Estimates for ideal, clean interfaces

1. molybdenum monocarbide (10-10)/YPt3 (111) junction: surrogate r2SCAN+rVV10 interfacial work of separation 3.84 J/m2
2. tantalum disilicide (10-11)/nickel (100) junction: surrogate r2SCAN+rVV10 interfacial work of separation 5.03 J/m2
3. niobium diboride (0001)/indium phosphide (111)B junction: surrogate r2SCAN+rVV10 (remark: this method failed a lab check: work of separation) interfacial work of separation 3.64 J/m2
4. Pm-3m LiTl(100) on Imma BaAg2(011): surrogate r2SCAN+rVV10 interfacial work of separation 0.98 J/m2
5. thorium monophosphide (100)/tungsten carbide (10-10) junction: surrogate r2SCAN+rVV10 interfacial work of separation 2.59 J/m2
6. Be(0001) on MoSi2(001) (molybdenum disilicide structure): surrogate r2SCAN+rVV10 (remark: this method has passed no lab check, and failed one on pairs that react) interfacial work of separation 2.43 J/m2
7. Nb6C5 (110)/hexagonal carbon (0001) junction: surrogate r2SCAN+rVV10 interfacial work of separation 1.02 J/m2
8. TiAlN2 (001) [rock salt (100)]/lead zirconate (001) junction: surrogate r2SCAN+rVV10 (remark: this method failed a lab check: work of separation) interfacial work of separation 3.1 J/m2
9. Pm-3m BaMoO3(100) on R-3m PdCoO2(01-15): surrogate r2SCAN+rVV10 interfacial work of separation 1.95 J/m2
10. praseodymium oxyselenide (0001)/aluminum arsenide (111)A junction: surrogate r2SCAN+rVV10 interfacial work of separation 1.75 J/m2
11. calcium (100)/SrCaGe (001) junction: surrogate r2SCAN+rVV10 (remark: this method failed a lab check: work of separation) interfacial work of separation 0.88 J/m2
12. P-6m2 TaN(11-20) on Pm-3m Ni3Ge(111): surrogate r2SCAN+rVV10 interfacial work of separation 3.78 J/m2
13. tetragonal germanium dioxide (110)/Ba2ZnN2 (110) junction: surrogate r2SCAN+rVV10 interfacial work of separation 1.03 J/m2
14. Sr(001) on YTaO4(−111) (M′-fergusonite structure): surrogate r2SCAN+rVV10 (remark: this method failed a lab check: a work of adhesion's change between two substrates) interfacial work of separation 0.85 J/m2
15. titanium carbide (100)/molybdenum (110) junction: surrogate r2SCAN+rVV10 interfacial work of separation 4.27 J/m2
16. PaAs (100)/bcc tungsten (100) junction: surrogate r2SCAN+rVV10 interfacial work of separation 3.55 J/m2
17. P6/mmm LaGa2(0001) on Fm-3m CoSi2(110): surrogate r2SCAN+rVV10 interfacial work of separation 3.03 J/m2
18. AuZn (100)/PdCu3 (110) junction: surrogate r2SCAN+rVV10 interfacial work of separation 3.43 J/m2
19. iridium monosilicide (011)/praseodymium oxyiodide (001) junction: surrogate r2SCAN+rVV10 (remark: this method failed a lab check: work of separation) interfacial work of separation 0.29 J/m2
20. Zr3Te (110)/cubic cadmium sulfide (110) junction: surrogate r2SCAN+rVV10 (remark: this method failed a lab check: work of separation) interfacial work of separation 2.99 J/m2
21. Cu3Au (111)/Co2FeAl (111) junction: surrogate r2SCAN+rVV10 interfacial work of separation 3.15 J/m2
22. iridium (001)/N-ended tungsten carbide-type tantalum nitride (10−12) stack: surrogate r2SCAN+rVV10 (remark: this method has passed no lab check, and failed one on pairs that react) interfacial work of separation 3.18 J/m2
23. strontium metatantalate (001)/silver iodide (110) junction: surrogate r2SCAN+rVV10 interfacial work of separation 0.35 J/m2
24. I4/mmm MoSi2(001) on R32 Ni3S2(10-11): surrogate r2SCAN+rVV10 interfacial work of separation 2.09 J/m2
25. I41md NbP(101) on P4/mmm PdHg(101): surrogate r2SCAN+rVV10 interfacial work of separation 2.31 J/m2
26. P63/mmc Ru(10-10) on R-3c LaCuO3(01-12): surrogate r2SCAN+rVV10 interfacial work of separation 4.13 J/m2
27. Pm-3m Sc3InN(100) on P4/mmm PdHg(101): surrogate r2SCAN+rVV10 interfacial work of separation 2.53 J/m2
28. LaPd3 (110)/holmium monotelluride (100) junction: surrogate r2SCAN+rVV10 interfacial work of separation 2.16 J/m2
29. SrGeTeO6 (0001)/trigonal germanium dioxide (10-10) junction: surrogate r2SCAN+rVV10 interfacial work of separation 0.88 J/m2
30. iridium (110)/strontium fluoride (110) junction: surrogate r2SCAN+rVV10 (remark: this method failed a lab check: work of separation) interfacial work of separation 0.71 J/m2
31. vanadium (110)/V-ended trivanadium silicide (001) stack: surrogate r2SCAN+rVV10 (remark: this method has passed no lab check, and failed one on pairs that react) interfacial work of separation 5.03 J/m2
32. LiPd (0001)/rhombohedral gallium oxide (0001) junction: surrogate r2SCAN+rVV10 (remark: this method failed a lab check: work of separation) interfacial work of separation 2.67 J/m2